# Learned estimates of DFT results for possibly hypothetical materials (not calculations)

compound, space group, case, theory, off-diagonal contribution to lattice thermal conductivity in percent
tetragonal NaFeAs, P4/nmm, T = 300 K, ML-r²SCAN, 2.1
monoclinic K2ZnB6O11, P21/m, T = 300 K, ML-r²SCAN, 38.1
TbBi2O4Cl, P4/mmm, at 300 K, ML-r²SCAN, 3.4
monoclinic LiH2W6SeI15, P21, T = 300 K, ML-r²SCAN, 16.5
monoclinic ordered Li0.5Na1.5SnO3, C2/m, T = 300 K, ML-r²SCAN, 8.9
hexagonal GaF3, P-6m2, T = 300 K, ML-r²SCAN, 5.6
monoclinic TmY3Bi8Ta4O28, P2/m, T = 300 K, ML-r²SCAN, 37.8
hexagonal KP4O6Br, P6/mmm, T = 300 K, ML-r²SCAN+rVV10, 7.3
tetragonal Ti2Pt2ScSb, I-42d, T = 300 K, ML-r²SCAN, 1.3
orthorhombic ScF3, Pnma, T = 300 K, ML-r²SCAN, 19.3
K3GeSi3O9F, C2/m, at 300 K, ML-r²SCAN, 29.6
Mg2In2Te5, P-3m1, at 300 K, ML-r²SCAN+rVV10, 7.5
tetragonal NaMnP, P4/nmm, T = 300 K, ML-r²SCAN+rVV10, 1.8
rhombohedral CuFeF6, R-3, T = 300 K, ML-r²SCAN+U, 3.9
Ba2V2O7, Pnma, at 300 K, ML-r²SCAN, 36.7
AgMgF3, Pnma, at 300 K, ML-r²SCAN, 28.0
Al2Bi4O9, P-3m1, at 300 K, ML-r²SCAN+rVV10, 29.9
CaY2TiO6, R3, at 300 K, ML-r²SCAN, 6.5
triclinic ordered Si0.75Ge0.25HgO3, P1, T = 300 K, ML-r²SCAN+rVV10, 21.4
rhombohedral BiYSe3, R3m, T = 300 K, ML-r²SCAN+rVV10, 3.2
PrAlO3, Pnma, at 300 K, ML-r²SCAN, 7.3
triclinic CoCrP2O7, P-1, T = 300 K, ML-r²SCAN+U, 8.1
tetragonal Ag4TiS4, I-42m, T = 300 K, ML-r²SCAN, 27.1
tetragonal Cs5Te3, I4/m, T = 300 K, ML-r²SCAN+rVV10, 21.7